Estimates from a network trained on simulations for known or invented materials (not calculations):

1. amorphous Si50Ta42Hf8 oxide: ML-r2SCAN with HSE06's shift (remark: a learned potential made the glass; this method failed a lab check) predicted Tauc band gap 5.12 eV
2. amorphous Al47Hf33Ba20 oxynitride with 20% N: ML-r2SCAN+rVV10 (remark: a learned potential made the glass) energy of formation from the elements -2.97 eV atom⁻¹
3. rhombohedral Ga₂TlFrBr₈ (R3̄): ML-r2SCAN+rVV10 effective mass of electrons 0.58 m0
4. orthorhombic SrSO₃ (Cmcm): ML-HSE predicted VBM–CBM gap 5.77 eV
5. hexagonal Nb₃Na₂S₆ (P6̄2m): ML-r²SCAN ρ(300 K) 115 uOhm cm
6. In0.5625Al0.3125Ga0.125As/In0.625Ga0.375As0.8125P0.1875 on InP(001): ML-HSE06 + SOC (remark: this method failed a lab check) electron barrier from the first layer into the second layer -0.26 eV
7. monoclinic HNiF₆(0 0 1) surface (C2/m): ML-r2SCAN+U+rVV10 surface energy per unit area 0.25 J m-2
8. monoclinic C₅H₃NOSe (P2₁/c): ML-r2SCAN+rVV10 mh 3.8 m0
9. orthorhombic Mn₃Rb₂S₄(0 1 0) surface (Ibam), from the bulk band edges: ML-r2SCAN+rVV10 VBM depth below vacuum 4.70 eV
10. crystalline Ti3YN4 on amorphous HfO2: ML-r²SCAN (remark: a learned potential made the glass) unrelaxed work of separation 1.99 J m-2
11. Zr (0001) on a scheelite-structured LiYF₄ (112) substrate: ML-r2SCAN+rVV10 (remark: this method failed a lab check) work of separation 0.96 J m-2
12. monoclinic Sc₂Sb₄C₃Se₂S (P2₁/c): ML-r²SCAN formation enthalpy -0.63 eV atom⁻¹
13. ML WSSe (S side down) supported on PdTe₂: ML-r2SCAN+rVV10 unrelaxed work of separation W_sep 0.28 J m-2
14. RbTlGeOSe2 (C2/m): ML-r2SCAN+rVV10 mh 1.06 m0
15. orthorhombic PtSi (101)/hexagonal MoTe₂ (0001) interface: ML-r2SCAN+rVV10 (remark: this method failed a lab check) work of separation 0.76 J m-2
16. orthorhombic Rh₂O₃ (100)/cubic ZrN (100) interface: ML-r2SCAN+rVV10 (remark: this method failed a lab check) work of separation 3.72 J m-2
17. Mn12Hf11SiO36 (P1): ML-HSE predicted VBM–CBM gap 3.87 eV
18. tetragonal Sn₂Sc₅As (I4/mcm), neutral vacancy on the arsenic sublattice, As-rich: ML-r²SCAN formation enthalpy 4.27 eV
19. orthorhombic RuP₂ (101) contacted by hexagonal VB₂ (101̄1): ML-r2SCAN+rVV10 with HSE06 band edges (remark: this method failed a lab check) Schottky barrier to the conduction band 0.37 eV
20. orthorhombic Zr₂MgO₅ (Cmcm): ML-r²SCAN (remark: without LO-TO splitting) highest phonon wavenumber at q = 0 (without LO–TO splitting) 746 cm⁻¹
21. tetragonal Be₅Te₃Se₂ (I4̄m2), interstitial beryllium: ML-r2SCAN with HSE06 band edges (remark: further charges may be stable) (0/+) thermodynamic transition level above the valence band edge 1.98 eV
22. cubic HfF₁₂ (Fm3̄m): ML-r²SCAN rigidity modulus 6.1 GPa
23. Al (001) on a thortveitite-structured Y₂Si₂O₇ (111) substrate: ML-r2SCAN+rVV10 with HSE06 band edges Schottky barrier to the conduction band 1.86 eV
24. Pm-3m YPt3(111) on R3m NiS(02-21): ML-r2SCAN+rVV10 (remark: this method failed a lab check) work of separation 2.40 J m-2
25. rhombohedral BaGeF₆ (011̄2)/monoclinic BiScO₃ (010) interface: ML-r2SCAN+rVV10 (remark: this method failed a lab check) work of separation 0.80 J m-2
26. Fm-3m NaBr(110) on I4/mmm Bi2O2Se(103): ML-r2SCAN+rVV10 with HSE06 band edges hole barrier from the film into the substrate -1.44 eV
27. In₀.₃₇₅Al₀.₆₂₅N/Al₀.₈₇₅Ga₀.₁₂₅N, pseudomorphic on Al₀.₁₈₇₅Ga₀.₈₁₂₅N(0001): ML-HSE06 + SOC (remark: this method failed a lab check) hole barrier from the first layer into the second layer 0.61 eV
28. a-GeSbSeS (atomic ratio Ge:Sb:Se:S = 11:19:67:3): ML-r2SCAN+rVV10 (remark: a learned potential made the glass) density 4.66 g/cm³
29. rhombohedral ScHf₁₂Zn₆ (R3̄): ML-r²SCAN free-carrier plasma frequency 2.13 eV
30. cubic MoAl₆Cd₄O₁₆ (I4̄3m), substitutional lithium impurity at the cadmium site: ML-HSE (remark: further charges may be stable) (-/0) thermodynamic transition level above the valence band edge 1.08 eV
31. a-GeSiSe (atomic ratio Ge:Si:Se = 23:9:68): ML-r2SCAN+D3 (remark: a learned potential made the glass) predicted Eg excluding tail states 1.79 eV
32. trigonal GaBiTeO₆ (P312), substitutional calcium impurity at the bismuth site, in the growth environment that most promotes this defect: ML-r2SCAN with HSE06 band edges (remark: further charges may be stable) formation energy with the Fermi level at midgap 0.03 eV